Rough figures, taken from calculations and perturbed at random

β-Si3N4, Ti_Si-V_Si pair | approximate HSE06 (remark: Ti_Si–v_Si(0) can rearrange into a lower defect; the host may rearrange around Ti_Si–v_Si(0); Ti_Si–v_Si can rearrange into a lower defect; v_Si can rearrange into a lower defect) | binding energy (positive if they attract) (Fermi level at the valence band's top) 0.71 eV
monoclinic HfO2, W on Hf's site next to Zr on Hf's site | approximate HSE06 | binding energy (positive if they attract) (W_Hf(-1) + Zr_Hf(0) → W_Hf–Zr_Hf(-1)) -0.56 eV
wurtzite GaN, B_Ga substitutional defect directly beside As on the N sublattice | approximate HSE06 | pair binding energy (As_N(+1) + B_Ga(0) → As_N–B_Ga(+1)) 1.37 eV
3C-SiC, B_C-V_C pair | approximate HSE06 | binding energy (positive if they attract) (B_C(-1) + v_C(0) → B_C–v_C(-1)) 0.53 eV